Formula	Symmetry	Functional	Current spin polarization [%]
Co₅Ge₃Mn₄Ni₆Te₂	P2₁/m, no. 11	ML-DFT-r2SCAN	67
Al₉Cu₂Sc	P6/mmm, no. 191	ML-DFT-r2SCAN	-2
ORu₃Zn₃	Fd3̄m, no. 227	ML-DFT-r2SCAN	0
Co₃Os₂RhV₈	P3̄m1, no. 164	ML-DFT-r2SCAN	4
MnGe14Zn	C2/m	ML-DFT-r2SCAN	2
VGeAu	P3212	ML-DFT-r2SCAN	-10
CoPt₉V₂	P4/mmm, no. 123	ML-DFT-r2SCAN	0
Mn2ZnSi	P4mm	ML-DFT-r2SCAN	9
Pd2CuZn2Ga	Pmc21	ML-DFT-r2SCAN	21
FeNbPdPt	I4̄m2, no. 119	ML-DFT-r2SCAN	-15
TaIr2Al	P4/mmm	ML-DFT-r2SCAN	4
Co₂Pt₉Si	P4/mmm, no. 123	ML-DFT-r2SCAN	15